Estimated by a model fitted to DFT

| formula | theory | remark | work of separation [J/m²] |
|---|---|---|---|
| CuPd(110) on LaScO3(001) (orthorhombic perovskite structure) | estimated r2SCAN+rVV10 | this method failed a lab check: a work of adhesion's change between two substrates | 1.4 |